According to ML-HSE06, Na5Mg10In4GaTe20 [Pmn21] has a predicted band gap of 2.1 eV.